Values estimated by a neural network (not calculations)

Rh2SnMnO6 (space group #9) | ML-r2SCAN+U | electron effective mass: 1.29 m_e
Fd-3m MgRh2O4(110) on Pm-3m BaSnO3(110) | ML-r2SCAN+rVV10 with HSE06 band edges | valence band lineup (MgRh2O4 measured from BaSnO3): 1.57 eV
Ba3In2P4 (space group C2/c), K on Ba's site | ML-r2SCAN+rVV10 with HSE06 band edges (remark: further charges may be stable) | (-1/0) thermodynamic transition level above the valence band edge: 0.01 eV
Mg7SrO8 (space group #69) | ML-HSE06 | estimated electronic band gap: 5.04 eV
Tb2Mg2Si6SnPd9 (space group #12) | ML-r²SCAN | formation enthalpy: -0.75 eV atom⁻¹
LaSr2SbO6 (space group #148) | ML-r²SCAN | mh*: 3.00 m_e
TaNi3 in contact with AlAs(001) | ML-r²SCAN | interface energy E_int: 1.15 J/m^2
59.8BaO–31.5MgO–8.7B2O3 glass (mol%) | ML-r2SCAN+rVV10 (remark: a learned potential made the glass) | modulus of elasticity: 49.2 GPa
Nb2HfNiC4 (space group #160) | ML-r²SCAN | K0: 264 GPa
CoAl(110) on top of ZrN(110) | ML-r2SCAN+rVV10 (remark: this method failed a lab check) | W_sep: 3.16 J/m^2
Al2Co3Sr (space group #191) | ML-r²SCAN | K0: 92 GPa
AgGaCd2Zn6S10 (space group #121) | ML-r²SCAN | electron effective mass: 0.203 m_e